Estimated by a model fitted to DFT

Crystal & Space group & Case & Method & Remark & Result \\
\hline
α-Al$_2$O$_3$ & - & defect pair of a Cu interstitial defect and Sn replacing Al & estimated DFT-HSE06 & - & binding energy (positive means attraction) for Fermi energy at the conduction band edge 0.82 eV \\
monoclinic HfO2 & P21/c & La on Hf's site next to Re on Hf's site & ML-estimated DFT-HSE06 & - & binding energy (positive means attraction) for La$_\text{Hf}$ (q = -1) + Re$_\text{Hf}$ (q = +2) → (La$_\text{Hf}$-Re$_\text{Hf}$) (q = +1) 0.67 eV \\
diamond cubic Si & - & defect pair of a vanadium interstitial defect and a C interstitial defect & estimated DFT-HSE06 & shallow levels aren't counted & (0/1-) CTL above the VBM 1.06 eV \\
SiC & F-43m & As migration by the vacancy mechanism, 3C, on C's site, paired with a vacancy of C, charge -2 & ML-predicted DFT-r2SCAN & - & migration barrier 3.98 eV \\